Values estimated by a neural network for known or invented materials (not calculations).

Within ML-r2SCAN, HoTi<sub>2</sub> (space group P6<sub>3</sub>/mmc, hexagonal) is found to have a ħω_p of 2.01 eV.
IrSn<sub>2</sub>Sr (space group P2<sub>1</sub>/m, monoclinic) was studied in ML-r2SCAN, where its ħω_p equals 3.88 eV.
Within ML-r2SCAN, MnScZr<sub>2</sub> (space group Immm, orthorhombic) is found to have a ħω_p of 3.24 eV.
Fe<sub>2</sub>Mn<sub>2</sub>Pd<sub>10</sub>Sn<sub>4</sub>Zr (space group P1, triclinic) was studied in ML-r2SCAN, where its ħω_p equals 3.43 eV.